Estimates from a network trained on simulations for known or invented materials.

Calculations on titanium nitride (100)/ML tungsten diselenide with ML-r2SCAN+rVV10 with HSE06 band edges (remark: this method failed a lab check) yield an E$_{c}$ − E$_{F}$ at the interface of 0.20 eV.

Calculations on cobalt(0001)/ML WSSe (Se side down) with ML-r2SCAN+rVV10 with HSE06 band edges (remark: this method failed a lab check) yield an E$_{c}$ − E$_{F}$ at the interface of 0.87 eV.

With ML-r2SCAN+rVV10 with HSE06 band edges, we obtain for monolayer WS2 on WSi2(110) (remark: this method failed a lab check) an E$_{c}$ − E$_{F}$ at the interface of 0.52 eV.

With ML-r2SCAN+rVV10 with HSE06 band edges, we obtain for ruthenium(0001)/ML germanium monosulfide (remark: this method failed a lab check) an E$_{c}$ − E$_{F}$ at the interface of 0.87 eV.